compound & symmetry & system & theory & remark & result \\
\hline
orthorhombic MnLa₃Si₅ & Fdd2, No. 43 & - & ML-DFT (PBEsol) & - & phonon-limited resistivity at 300 K 143 μΩ cm \\
La₁₈.₅Si₁₅.₉Ta₂.₆O₅₇.₄N₅.₇ glass & - & - & ML-HSE06 hybrid DFT & a learned potential made the glass & estimated gap with tail states 4.85 eV \\
cubic Tc₂TaZr & Fm-3m, No. 225 & - & ML-r2SCAN meta-GGA & - & formation energy -0.48 eV/atom \\
stack with a mixed oxide of barium (75%) and holmium (25%) between amorphous SiO₂ and amorphous HfO₂ & - & - & ML-r2SCAN meta-GGA & a learned potential made the glass; this method failed a lab check; the HfO2 is largely crystalline & threshold shift -1.149 V \\
GaN–a-Hf₀.₉Tb₀.₁O₁.₉₅ interface & - & - & ML-r²SCAN with hybrid band edges & a learned potential made the glass; this method failed a lab check; 4f levels left out & electron barrier 1.85 eV \\
glassy cobalt-tantalum-boron (81 at.% Co, 7 at.% Ta and 12 at.% B) & - & - & ML-r2SCAN meta-GGA & a learned potential made the glass & formation energy 0.05 eV/atom \\
triclinic HfO₂ & P1, No. 1 & Oᵢ defect & ML-r²SCAN with HSE06 band edges & further charges may be stable & transition level above valence band (+1/0) 0.89 eV \\
orthorhombic AuCu₅Sc₆ & Cmmm, No. 65 & - & ML-r2SCAN meta-GGA & - & plasma frequency 4.60 eV \\